Calculated results with some random noise added

Compound & Symmetry & System & Theory & Remark & Result \\
\hline
monoclinic zirconium(IV) oxide & - & carbon-carbon pair (C$_\text{O}$–C$_\text{O}$) & approximate hybrid DFT (HSE06) & a level of C_O–C_O may be missing & (2-/4-) CTL above the VBM 4.42 eV \\
zinc-blende cadmium(II) telluride & - & interstitial tin (Sn$_\text{i}$) diffusion, doubly positive & approximate DFT (r2SCAN) & - & 3D migration barrier 0.54 eV \\
monoclinic hafnium(IV) oxide & - & lithium-titanium pair (Li$_\text{i}$–Ti$_\text{Hf}$) & approximate hybrid DFT (HSE06) & - & E$_{bind}$ (energy released on pairing) for E$_{F}$ at midgap 0.6 eV \\
CaF2 & Fm-3m & O on F's site next to a vacancy of F & approximate hybrid DFT (HSE06) & the host may rearrange around O_F–v_F(+2); the host may rearrange around O_F(+1) & E$_{bind}$ (energy released on pairing) for O$_\text{F}^{+}$ + V$_\text{F}^{+}$ ⇌ (O$_\text{F}$–V$_\text{F}$)$^{2+}$ 0.02 eV \\
wurtzite gallium mononitride & No. 186 & hydrogen-iron pair (H$_\text{i}$–Fe$_\text{Ga}$) & approximate hybrid DFT (HSE06) & - & E$_{bind}$ (energy released on pairing) for Fe$_\text{Ga}^{0}$ + H$_\text{i}^{+}$ ⇌ (Fe$_\text{Ga}$–H$_\text{i}$)$^{+}$ 0.39 eV \\
c-elemental silicon & - & tellurium-tellurium pair (Te$_\text{Si}$–Te$_\text{Si}$) & approximate hybrid DFT (HSE06) & - & (2+/+) CTL above the VBM 1.42 eV \\
zinc-blende carborundum & - & hydrogen-oxygen pair (H$_\text{i}$–O$_\text{C}$) & approximate hybrid DFT (HSE06) & - & E$_{bind}$ (energy released on pairing) for O$_\text{C}^{2+}$ + H$_\text{i}^{+}$ ⇌ (O$_\text{C}$–H$_\text{i}$)$^{3+}$ -0.73 eV \\
zinc-blende SiGe & F-43m & vacancy of Si next to interstitial H, an ordered alloy & approximate hybrid DFT (HSE06) & - & E$_{bind}$ (energy released on pairing) for E$_{F}$ at the CBM 1.51 eV \\
ordered Hf$_{0.5}$Zr$_{0.5}$O$_{2}$ & No. 7 & tungsten-aluminum pair (W$_\text{Hf}$–Al$_\text{Zr}$), ordered alloy & approximate hybrid DFT (HSE06) & - & E$_{bind}$ (energy released on pairing) for Al$_\text{Zr}^{-}$ + W$_\text{Hf}^{2-}$ ⇌ (Al$_\text{Zr}$–W$_\text{Hf}$)$^{3-}$ 0.69 eV \\
A-type lanthanum sesquioxide & - & silicon-hafnium pair (Si$_\text{La}$–Hf$_\text{La}$) & approximate hybrid DFT (HSE06) & the host may rearrange around Hf_La–Si_La(+4); the host may rearrange around Hf_La–Si_La(+5) & (5+/4+) CTL below the CBM 5.34 eV \\
monoclinic gallium sesquioxide & - & nitrogen-carbon pair (N$_\text{O}$–C$_\text{O}$) & approximate hybrid DFT (HSE06) & C_O–N_O(+4) may not be converged; the host may rearrange around C_O–N_O(+4) & (4+/3+) CTL above the VBM 0.18 eV \\
low quartz (silicon(IV) oxide) & - & hafnium-gallium pair (Hf$_\text{Si}$–Ga$_\text{Si}$) & approximate hybrid DFT (HSE06) & Ga_Si–Hf_Si(0) has rearranged away from the named sites & E$_{bind}$ (energy released on pairing) for Ga$_\text{Si}^{0}$ + Hf$_\text{Si}^{0}$ ⇌ (Ga$_\text{Si}$–Hf$_\text{Si}$)$^{0}$ 0.09 eV \\
wurtzite aluminium nitride & - & yttrium-hafnium pair (Y$_\text{Al}$–Hf$_\text{Al}$) & approximate hybrid DFT (HSE06) & - & donor ionization energy (+/0) 1.68 eV \\
tetragonal strontium titanium trioxide & - & interstitial zirconium (Zr$_\text{i}$) diffusion, net charge +4 & approximate DFT (r2SCAN) & - & 3D migration barrier 2.62 eV \\
h-boron nitride & No. 194 & magnesium-magnesium pair (Mg$_\text{B}$–Mg$_\text{B}$) & approximate hybrid DFT (HSE06) & Mg_B–Mg_B can rearrange into a lower defect & (0/2-) CTL above the VBM 3.07 eV \\
zinc-blende InP & F-43m & Be on In's site next to Mg on In's site & approximate hybrid DFT (HSE06) & - & E$_{bind}$ (energy released on pairing) for Be$_\text{In}^{-}$ + Mg$_\text{In}^{-}$ + 2 h⁺ ⇌ (Be$_\text{In}$–Mg$_\text{In}$)$^{0}$ 0.12 eV \\